Surrogate-model predictions

ML-HSE06 gives fluorine substituting for oxygen paired with an interstitial carbon atom in cubic yttrium oxide (No. 206) a binding energy (positive if they attract) (F_O(+1) + C_i(-2) → F_O–C_i(-1)) of 1.26 eV.
estimated HSE06 predicts that Mn on Hf's site next to interstitial C in HfO2 (Pca21) has a binding energy (positive if they attract) (between neutral defects) of 3.06 eV.